{"formula": "a-La0.55Al0.27Zr0.12Hf0.06O1.59", "xc": "ML-r²SCAN", "remark": "a learned potential made the glass", "low-frequency dielectric constant": 21.0}
{"formula": "a-ZrOxNy (O:N = 87:13)", "xc": "ML-r²SCAN", "remark": "a learned potential made the glass", "low-frequency dielectric constant": 25.8}
{"formula": "a-Al0.77La0.16Sr0.07O1.465", "xc": "ML-r²SCAN", "remark": "a learned potential made the glass", "low-frequency dielectric constant": 11.4}
{"formula": "amorphous Si58In42 oxide", "xc": "ML-r²SCAN", "remark": "a learned potential made the glass", "low-frequency dielectric constant": 8.1}
{"formula": "a-In0.55Zn0.29Ge0.08Sn0.08O1.435", "xc": "ML-r²SCAN", "remark": "a learned potential made the glass", "low-frequency dielectric constant": 14.9}
{"formula": "a-Pb0.61La0.39O1.195", "xc": "ML-r²SCAN", "remark": "a learned potential made the glass", "low-frequency dielectric constant": 19.9}
{"formula": "a-Ta0.64Sn0.24Zn0.12O2.2", "xc": "ML-r²SCAN", "remark": "a learned potential made the glass", "low-frequency dielectric constant": 17.1}
{"formula": "a-Ta0.72Zr0.22Bi0.06O2.33", "xc": "ML-r²SCAN", "remark": "a learned potential made the glass", "low-frequency dielectric constant": 20.3}
{"formula": "a-Si–B–N–H (38 at.% Si, 32 at.% B, 6 at.% N and 24 at.% H, ρ = 1.733 g/cm³)", "xc": "ML-r²SCAN", "remark": "a learned potential made the glass", "low-frequency dielectric constant": 10.6}
{"formula": "B₁₇.₃Zr₈.₁Nb₅.₃Si₄.₆O₆₄.₇ glass", "xc": "ML-r²SCAN", "remark": "a learned potential made the glass", "low-frequency dielectric constant": 9.0}
{"formula": "amorphous Ge29Se71", "xc": "ML-r²SCAN", "remark": "a learned potential made the glass", "low-frequency dielectric constant": 7.7}
{"formula": "a-Al0.47Si0.27La0.26O1.635", "xc": "ML-r²SCAN", "remark": "a learned potential made the glass", "low-frequency dielectric constant": 11.1}
{"formula": "a-Mg0.4Hf0.3Ge0.3O1.6", "xc": "ML-r²SCAN", "remark": "a learned potential made the glass", "low-frequency dielectric constant": 12.5}
{"formula": "a-PLaOxNy (P:La = 73:27, O:N = 88:12)", "xc": "ML-r²SCAN", "remark": "a learned potential made the glass", "low-frequency dielectric constant": 9.1}
{"formula": "amorphous In48Sn21Ge18Ti13 oxide", "xc": "ML-r²SCAN", "remark": "a learned potential made the glass", "low-frequency dielectric constant": 15.3}
{"formula": "a-ZrAlOxNy (Zr:Al = 90:10, O:N = 70:30)", "xc": "ML-r²SCAN", "remark": "a learned potential made the glass", "low-frequency dielectric constant": 26.2}
{"formula": "a-As58Ge9Sb13Te20", "xc": "ML-r²SCAN", "remark": "a learned potential made the glass", "low-frequency dielectric constant": 24.7}
{"formula": "a-La28S11Si42Te19", "xc": "ML-r²SCAN", "remark": "a learned potential made the glass", "low-frequency dielectric constant": 20.5}
{"formula": "a-Ge18S43Se29Te10", "xc": "ML-r²SCAN", "remark": "a learned potential made the glass", "low-frequency dielectric constant": 7.9}
{"formula": "a-As70Ge6Se24", "xc": "ML-r²SCAN", "remark": "a learned potential made the glass", "low-frequency dielectric constant": 13.8}
{"formula": "a-Hf0.45In0.43Zn0.12O1.665", "xc": "ML-r²SCAN", "remark": "a learned potential made the glass", "low-frequency dielectric constant": 17.7}
{"formula": "a-Zr0.51Hf0.4Ba0.09O1.91", "xc": "ML-r²SCAN", "remark": "a learned potential made the glass", "low-frequency dielectric constant": 20.4}
{"formula": "a-Al18Se67Te15", "xc": "ML-r²SCAN", "remark": "a learned potential made the glass", "low-frequency dielectric constant": 13.3}
{"formula": "a-Al0.91Ti0.09O1.545", "xc": "ML-r²SCAN", "remark": "a learned potential made the glass", "low-frequency dielectric constant": 9.7}
{"formula": "a-Cr8H44Ta23W25 (ρ = 2.345 g/cm³)", "xc": "ML-r²SCAN", "remark": "a learned potential made the glass", "low-frequency dielectric constant": 16.7}
{"formula": "a-Zn0.67Mg0.33O", "xc": "ML-r²SCAN", "remark": "a learned potential made the glass", "low-frequency dielectric constant": 11.0}
{"formula": "a-AlSiBOxNy (Al:Si:B = 64:24:12, O:N = 53:47)", "xc": "ML-r²SCAN", "remark": "a learned potential made the glass", "low-frequency dielectric constant": 8.4}
{"formula": "a-Zn0.51Ta0.4Zr0.09O1.69", "xc": "ML-r²SCAN", "remark": "a learned potential made the glass", "low-frequency dielectric constant": 17.7}
{"formula": "a-As37Ge42Te21", "xc": "ML-r²SCAN", "remark": "a learned potential made the glass", "low-frequency dielectric constant": 24.4}
{"formula": "a-Hf0.57Zr0.29Si0.14O2", "xc": "ML-r²SCAN", "remark": "a learned potential made the glass", "low-frequency dielectric constant": 17.7}
{"formula": "a-Zr0.86La0.08Sc0.06O1.93", "xc": "ML-r²SCAN", "remark": "a learned potential made the glass", "low-frequency dielectric constant": 24.1}
{"formula": "a-Ta0.52Hf0.32Al0.16O2.18", "xc": "ML-r²SCAN", "remark": "a learned potential made the glass", "low-frequency dielectric constant": 16.4}